These calculated values have been blurred a little, so none is exact

hexagonal La$_{2}$O$_{3}$, strontium–vacancy defect pair (SrLa–VO) by approximate hybrid DFT (HSE06) -> binding energy (positive if they attract) (Fermi level at the conduction band's bottom) -0.21 eV
m-HfO$_{2}$, aluminum–lithium defect pair ($\mathrm{Al_{Hf}}$–$\mathrm{Li_{i}}$) by approximate hybrid DFT (HSE06) -> binding energy (positive if they attract) (Al_Hf(-1) + Li_i(+1) → Al_Hf–Li_i(0)) 0.65 eV
α-quartz SiO$_{2}$, aluminum–nitrogen defect pair (AlSi–NO) by approximate hybrid DFT (HSE06) (remark: the host may rearrange around Al_Si–N_O(+2)) -> binding energy (positive if they attract) (Al_Si(+1) + N_O(+1) → Al_Si–N_O(+2)) 2.34 eV
wurtzite AlN [P6$_{3}$mc], carbon–gallium defect pair (CN–GaAl) by approximate hybrid DFT (HSE06) (remark: C_N–Ga_Al(+5) may not be converged; C_N(+5) may not be converged) -> binding energy (positive if they attract) (C_N(+5) + Ga_Al(0) → C_N–Ga_Al(+5)) 1.01 eV
monoclinic ZrO$_{2}$, aluminum–scandium defect pair (AlZr–ScZr) by approximate hybrid DFT (HSE06) -> binding energy (positive if they attract) (Al_Zr(-1) + Sc_Zr(-1) → Al_Zr–Sc_Zr(-2)) 0.01 eV
HfZrO$_{4}$ [Pc], aluminum–titanium defect pair (AlZr–TiHf), an ordered alloy by approximate hybrid DFT (HSE06) -> binding energy (positive if they attract) (between neutral defects) 0.07 eV
cassiterite (SnO$_{2}$), niobium–vacancy defect pair (NbSn–VO) by approximate hybrid DFT (HSE06) -> binding energy (positive if they attract) (Fermi level at mid-gap) -0.67 eV
β-Ga$_{2}$O$_{3}$ [C2/m], magnesium–vacancy defect pair (MgGa–VO) by approximate hybrid DFT (HSE06) -> binding energy (positive if they attract) (Mg_Ga(-1) + v_O(0) → Mg_Ga–v_O(-1)) 0.32 eV
wurtzite ZnO [P63mc], N on O's site next to interstitial Li by approximate hybrid DFT (HSE06) -> binding energy (positive if they attract) (between neutral defects) 1.49 eV
zinc-blende GaP [F-43m], Zn on Ga's site next to a vacancy of Ga by approximate hybrid DFT (HSE06) (remark: Zn_Ga–v_Ga can rearrange into a lower defect; v_Ga can rearrange into a lower defect) -> binding energy (positive if they attract) (Zn_Ga(-1) + v_Ga(-3) → Zn_Ga–v_Ga(-4)) -0.85 eV
4H-SiC, germanium–vacancy defect pair (GeSi–VSi) by approximate hybrid DFT (HSE06) (remark: Ge_Si–v_Si can rearrange into a lower defect; v_Si can rearrange into a lower defect) -> binding energy (positive if they attract) (Ge_Si(0) + v_Si(-1) → Ge_Si–v_Si(-1)) 0.09 eV
zinc-blende GaAs [F-43m], As on Ga's site next to Cu on Ga's site by approximate hybrid DFT (HSE06) -> binding energy (positive if they attract) (between neutral defects) 1.86 eV